Output of a DFT surrogate for real and hypothetical materials (not first-principles results):

Formula & Space group & System & Method & Remark & Result \\
\hline
AlGdH$_{6}$ & C2, No. 5 & - & ML-r2SCAN+U+rVV10 shifted to the HSE06 gap & - & efficiency of an ideal solar cell 0.5 μm thick by direct absorption 1.7 % \\
BaZr$_{4}$S$_{8}$ & C2/m, No. 12 & - & ML-r²SCAN & - & absorption of a small sphere in water (400 to 700 nm) 5.52 μm²/μm³ \\
Na$_{2}$Zr$_{3}$OF$_{12}$ & R$\bar{3}$m, No. 166 & - & ML-r2SCAN shifted to the HSE06 gap & - & refractive index at 589 nm (across c) 1.58 \\
MgGa$_{6}$Al$_{5}$Ta$_{3}$O$_{24}$ & Cm, No. 8 & - & ML-r²SCAN & - & cohesive energy 6.05 eV/atom \\
LuTaO$_{4}$ (lutetium tantalate) & C2/c, No. 15 & $\mathrm{N_{O}}$ defect & ML-HSE & further charges may be stable & transition level below conduction band (+1/0) 4.00 eV \\
KBaH3 & P63/mmc & - & ML-r²SCAN & - & highest phonon frequency 1088 cm-1 \\
palladium silicide deposited on zinc oxide (10$\bar{1}$0) & - & - & ML-r2SCAN with HSE06 band edges & this method failed a lab check & hole barrier 2.53 eV \\
CaLaNi$_{2}$Zn$_{2}$ & P$\bar{3}$m1, No. 164 & - & ML-r²SCAN & - & absorption of a small sphere in water (700 to 1350 nm) 5.32 μm²/μm³ \\